Estimated by a model fitted to DFT

surrogate r2SCAN+rVV10 predicts that hexagonal Zr₅Si₃(101̄0)/cubic ScNiBi(110) (remark: this method failed a lab check: work of separation) has an interface separation energy of 2.69 J/m².
surrogate r2SCAN+rVV10 gives orthorhombic Ag₃Sn(001)/rhombohedral AgInO₂(011̄2) (remark: this method failed a lab check: work of separation) an interface separation energy of 0.94 J/m².